Predictions of a model fitted to DFT for real and hypothetical materials (not first-principles results)

Task: estimate the ML-r2SCAN with HSE06 band edges result for an ytterbium-for-lanthanum substitution (YbLa) in La2O6W (Pmn2_1, orthorhombic) (growth conditions giving the lowest defect formation energy) (remark: further charges may be stable).
Answer: formation energy (charge +1, Fermi level at VBM) -1.03 eV

Task: estimate the ML-r2SCAN and r2SCAN+rVV10 result for SbSe (P6_3/mmc, hexagonal).
Answer: R (below Eg) 0.399

Q: What does ML-r²SCAN give for CoNb2Pt (P4/mmm, tetragonal)?
A: The K/G is 2.50.

Task: estimate the ML-r2SCAN+rVV10 result for Bi5La9O5 (P4/n, tetragonal).
Answer: reflectance at a wavelength of 550 nm 36.0 %

Q: What does ML-r²SCAN give for Ba2PSn6 (P-3m1, trigonal)?
A: The cohesive energy Ec including the spin-orbit interaction is 3.35 eV atom⁻¹.

Task: estimate the ML-r²SCAN result for FeInTi (Imma, orthorhombic).
Answer: characteristic Debye temperature Θ 348 K

Task: estimate the ML-r²SCAN result for the O2Si(001) surface (P4_12_12, tetragonal).
Answer: occupied surface-state energy relative to the VBM 1.62 eV

Q: What does ML-r2SCAN shifted to the HSE06 gap + spin-orbit coupling give for SrAgBiTe3 (P21/m)?
A: The refractive index at a wavelength of 589 nm is 4.34.

Q: What does ML-r2SCAN shifted to the HSE06 gap give for Pb6(FeAs4O16)(AsO4) (P-4)?
A: The refractive index nc at 589 nm is 2.04.

Task: estimate the ML-r2SCAN+rVV10 result for Al4BaPo7 (Pmn2_1, orthorhombic).
Answer: electron effective mass along [001] 0.62 m_e

Task: estimate the ML-r2SCAN+rVV10 result for CuHgCr4Te8 (F-43m).
Answer: C44 21.7 GPa

Task: estimate the ML-r2SCAN+U result for O6PSc2Zr (R3, rhombohedral).
Answer: hole eff. mass (ab plane) 4.8 m_e